| Formula | Theory | Remark | Tensile modulus [GPa] |
|---|---|---|---|
| As28Te68Se4 glass | ML-r²SCAN+rVV10 | a learned potential made the glass | 18.9 |